# Neural-network predictions for materials that may not exist (not simulated directly)

AsGaO₅Se (C2/m) by ML-DD-r2SCANH with spin-orbit coupling → estimated band gap 5.63 eV
C16H16O6 (P-1) by ML-HSE → estimated band gap 3.79 eV
CdNb₂O₆ (C2/c) by ML-HSE → estimated band gap 4.61 eV
IrMg₂RhTi₂ (Ibam) by ML-HSE → estimated band gap 0.00 eV
Mg3Ga2P4 (I-42m) by ML-G0W0 with spin-orbit coupling → estimated band gap 2.12 eV
Zr2Te (P-62m) by ML-HSE → estimated band gap 0.00 eV
Ba₈O₃₂SiSr₂₃ (Pmmm) by ML-PBE0 → estimated band gap 2.60 eV
Li₂Na₃Se₁₀Y₅ (P2₁/m) by ML-DD-r2SCANH with spin-orbit coupling → estimated band gap 2.81 eV
AuNb₃O₂₈Y₁₂ (P2) by ML-HSE → estimated band gap 2.77 eV
KIO3 (R3) by ML-HSE → estimated band gap 4.18 eV
CsYGeS4 (P21) by ML-HSE06+D3 → estimated band gap 3.54 eV
SrKSe2 (P63/mmc) by ML-DD-r2SCANH with spin-orbit coupling → estimated band gap 2.50 eV